Machine-learning estimates, not calculations

Q: What does estimated HSE06 give for the Cuᵢ-Niᵢ complex in diamond cubic Si?
A: The pairing energy for neutral pair from neutral constituents (isolated defects minus complex) is 0.18 eV.

Q: What does ML-predicted HSE06 give for the Cl_P-La_Ga complex in cubic GaP?
A: The pairing energy for neutral pair from neutral constituents (isolated defects minus complex) is 0.58 eV.